Estimates, from a fitted model

# ML-estimated E_g [eV]; ML-estimated room-temperature thermal conductivity [W m⁻¹ K⁻¹]; ML-estimated enthalpy of formation from the elements [eV/atom]; ML-estimated highest optical phonon frequency [cm⁻¹]; ML-estimated melting point [K]
Ga4SiO8, 5.5 7.8 -2.46 956 1901
Na1.6K0.4SnF6 (P42/mnm, tetragonal), 7.2 2.48 -2.93 615 961
In1.7Fe0.3O3, 2.7 6.5 -1.87 661 1887
Mg3PN, 1.6 6.7 -0.90 541 1733
KLaSiS4, 3.9 1.18 -1.71 538 1355
Nb2K3AsS11, 2.1 1.07 -0.91 508 919
NaHoCdTe3, 1.7 0.83 -1.09 172 1244
La4Si3S6O6, 4.2 2.18 -2.74 838 1658
Pb0.9Sr0.1Te, 0.44 1.26 -0.48 52.2 1198
KGeAsO5, 4.6 3.12 -1.89 987 1294
NaTmTe1.8S0.2, 2.2 1.33 -1.50 200 1549
In0.08Ga0.92Sb, 0.64 11.2 -0.20 227 911
Cd2.7Zn0.3AgPS6, 2.5 0.79 -0.57 552 1169
Nb3TlW2O12, 1.9 2.11 -2.44 916 1619
ZnGa2Se3.7Te0.3, 2.4 2.89 -0.78 261 1369
AsPRu0.85Fe0.15, 0.62 12.9 -0.47 453 1457
NaEuTe2, 1.1 1.61 -1.46 145 1270
BaAg8P4, 0.54 6.0 -0.21 305 1176
Rb0.7K0.3GaO2, 4.7 2.86 -2.15 756 1565
SnFeNO4, 2.1 4.12 -1.33 1045 1251
Fe2Te2SeS10, 1.3 1.60 -0.18 441 698
CsK1.8Mg0.2SiF7, 9.4 0.86 -3.39 751 870
Nd1.6Ce0.4VNiO6, 1.0 2.04 -2.98 715 1892
Rb2SnBr0.3Cl5.7, 4.1 0.77 -1.74 319 787